Estimated by a model fitted to DFT

- triclinic HfZrO₄(110) [baddeleyite (110)]/HfS₂(0001) interface: ML-predicted r2SCAN+rVV10 interface separation energy 0.49 J/m2
- SrMg(100)/WS₂(0001) interface: ML-predicted r2SCAN+rVV10 (remark: this method failed a lab check: work of separation) interface separation energy 1.07 J/m2
- SrTiO₃(110)/Rb₂Se(111) interface: ML-predicted r2SCAN+rVV10 interface separation energy 0.29 J/m2
- ZrGe(110)/SnO(001) interface: ML-predicted r2SCAN+rVV10 (remark: this method failed a lab check: work of separation) interface separation energy 0.77 J/m2